| crystal | symmetry | functional | birefringence at a wavelength of 589 nm |
|---|---|---|---|
| Cs3LuAs2 (cesium lutetium arsenide) | Ibam | ML-r2SCAN+rVV10 shifted to the HSE06 gap | 0.28 |
| Li3Zn4NbS8 | P2 | ML-r2SCAN shifted to the HSE06 gap | 0.091 |
| YInS$_2$ | R$\bar{3}$m, no. 166 | ML-r2SCAN shifted to the HSE06 gap | 0.131 |
| Cs$_4$SO | P3m1, no. 156 | ML-r2SCAN+rVV10 shifted to the HSE06 gap | 0.039 |
| Ca$_4$InBi$_3$Te$_8$F$_4$ | P1, no. 1 | ML-r2SCAN+rVV10 shifted to the HSE06 gap | 1.29 |
| ordered TlSn$_{0.5}$Ge$_{0.5}$Cl$_3$ | C2/m, no. 12 | ML-r2SCAN+rVV10 shifted to the HSE06 gap | 0.081 |
| Zn$_3$Y$_7$O$_{13}$Cl | P2/c, no. 13 | ML-r2SCAN shifted to the HSE06 gap | 0.0188 |
| RbLaPdO3 | C2/m | ML-r2SCAN shifted to the HSE06 gap | 0.38 |